ML estimates for possibly hypothetical materials (not calculations).

Within ML-r2SCAN+rVV10, Cr12O17 in Cmcm is found to have a ΔH<sub>f</sub> of -2.32 eV atom⁻¹. NpBa<sub>2</sub>S<sub>6</sub> in P4<sub>2</sub>/nmc, #137 was studied in ML-r2SCAN, where its direction-averaged phonon thermal conductivity of the isotopically pure crystal at 300 K from the Boltzmann transport equation with r2SCAN equals 1.73 W m-1 K-1. O<sub>14</sub>H<sub>10</sub>Br<sub>2</sub>HgN<sub>4</sub>S<sub>2</sub> in C2/c, #15 was studied in ML-HSE06, where its predicted electronic band gap equals 4.56 eV. USr<sub>2</sub>O<sub>4</sub> in Pbam, #55 was studied in ML-r2SCAN, where its predicted electronic band gap equals 0.61 eV. Within ML-r2SCAN+rVV10 with HSE06 band edges, Pb(001)/MgO(110) is found to have a barrier height Φ<sub>Bn</sub> of 3.21 eV. Within ML-r2SCAN, Ga<sub>3</sub>Ti<sub>2</sub>Sr in Cmcm, #63 is found to have a predicted electronic band gap of 0.00 eV. Within ML-r2SCAN, amorphous La<sub>18.6</sub>Si<sub>14.1</sub>Y<sub>4.5</sub>O<sub>62.8</sub> (remark: a learned potential made the glass) is found to have a formation energy per atom of -3.47 eV atom⁻¹. InAlAs<sub>2</sub>(001) covered by ZrB<sub>12</sub> was studied in ML-r2SCAN with HSE06 band edges (remark: this method failed a lab check), where its barrier height Φ<sub>Bn</sub> equals 0.43 eV. Within ML-HSE06 + SOC, the In<sub>x</sub>Al<sub>1−x</sub>As (x = 0.9375)/Cd<sub>x</sub>Mg<sub>1−x</sub>Se (x = 0.0625) heterojunction, coherently strained to (001)-oriented InAs (remark: this method failed a lab check) is found to have a hole barrier from In<sub>0.9375</sub>Al<sub>0.0625</sub>As into Cd<sub>0.0625</sub>Mg<sub>0.9375</sub>Se of 1.55 eV. A samarium-for-magnesium substitution in ZnMg<sub>4</sub>O<sub>5</sub> in C2/m, #12 was studied in ML-r2SCAN with HSE06 band edges (remark: further charges may be stable; 4f levels left out), where its ε(1+/0) − E<sub>v</sub> equals 5.33 eV. a (10-1)-oriented Cd<sub>3</sub>Be<sub>2</sub>TeS<sub>4</sub> surface in P2<sub>1</sub>, #4 was studied in ML-r2SCAN, where its IP equals 6.08 eV. BiLaO<sub>3</sub> in P2<sub>1</sub>/m, #11 was studied in ML-r2SCAN, where its average electron effective mass equals 0.88 m₀. Within ML-HSE06, TiCu<sub>3</sub>CsS<sub>4</sub> in C2, #5 is found to have a predicted electronic band gap of 2.60 eV. Fe on In's site in Bi3InO6 in R-3 was studied in ML-HSE06 (remark: further charges may be stable), where its ε(1+/0) − E<sub>v</sub> equals 0.42 eV. crystalline Ta<sub>3</sub>WN<sub>4</sub> deposited on a-Al<sub>2</sub>O<sub>3</sub> was studied in ML-r2SCAN (remark: a learned potential made the glass), where its unrelaxed work of separation equals 1.09 J/m². a (302)-oriented Li<sub>2</sub>SO<sub>3</sub> surface in P2<sub>1</sub>/c, #14 was studied in ML-r2SCAN, where its surface formation energy equals 0.34 J/m². Within ML-r2SCAN, PbRe deposited on a-Al<sub>2</sub>O<sub>3</sub> (remark: a learned potential made the glass; this method failed a lab check) is found to have an effective work function (EWF) of 4.14 eV. a (110)-oriented Ag<sub>2</sub>Nb surface in Immm, #71 was studied in ML-BEEF-vdW, on RPBE's structures, where its BEEF-vdW adsorption energy of CO equals -1.64 eV. BiSbBe6O16 in Pmmn was studied in ML-r2SCAN, where its shear modulus equals 98 GPa. a (110)-oriented cesium stannate surface in I-4, #82 was studied in ML-r2SCAN, where its IP equals 3.68 eV. a (001)-oriented Be<sub>2</sub>Ni<sub>3</sub> surface in P4/mmm, #123 was studied in ML-RPBE, where its RPBE-calculated hydrogen adsorption energy ΔE_H* equals -0.45 eV. BaMgGe4S5O5 in P-1 was studied in ML-r2SCAN, where its m<sub>h</sub> equals 4.2 m₀. Within ML-r2SCAN+rVV10, Ag<sub>2</sub>GaAlNa<sub>2</sub> in Imma, #74 is found to have a predicted electronic band gap of 0.00 eV. CaPd4O9 in P-6 was studied in ML-r2SCAN, without spin-orbit coupling, over all directions, where its average electron effective mass equals 2.34 m₀. Within ML-HSE06, hydrogen in an interstitial position in Rh<sub>2</sub>ZnSe<sub>4</sub> in Fd-3m, #227 (remark: further charges may be stable) is found to have an acceptor ionization energy (0/1−) of 1.08 eV. Within an ML model of the study of adsorption in HSE06+D4 (starting from r2SCAN's structures), the (11-2) surface of Ba2Li2Te3 in C2/m is found to have a CO adsorption energy (HSE06+D4) of -0.43 eV. a HfTe<sub>2</sub> contact to WSe<sub>2</sub> monolayer was studied in ML-r2SCAN+rVV10 with HSE06 band edges (remark: this method failed a lab check), where its barrier height Φ<sub>Bn</sub> equals 1.35 eV. Within ML-HSE06 + SOC, the ZnS<sub>1−x</sub>Se<sub>x</sub> (x = 0.8125)/In<sub>x</sub>Ga<sub>1−x</sub>As (x = 0.1875) heterojunction, coherently strained to (001)-oriented ZnSe (remark: this method failed a lab check) is found to have a hole barrier from ZnS<sub>0.1875</sub>Se<sub>0.8125</sub> into In<sub>0.1875</sub>Ga<sub>0.8125</sub>As of -1.05 eV. Pt<sub>2</sub>NiHf<sub>3</sub> in Cmcm, #63 was studied in ML-r2SCAN, where its bulk modulus equals 180 GPa. Ti<sub>5</sub>LiN<sub>6</sub> in C2/m, #12 was studied in ML-r2SCAN+rVV10, where its bulk modulus equals 269 GPa. Al<sub>3</sub>ZnAs<sub>3</sub>Te in Pmn2<sub>1</sub>, #31 was studied in ML-GW (G0W0@r2SCAN), where its predicted electronic band gap equals 2.61 eV. The (11-3) surface of TlZnB5Te10 in P21/c was studied in ML-r2SCAN, where its surface formation energy equals 0.15 J/m².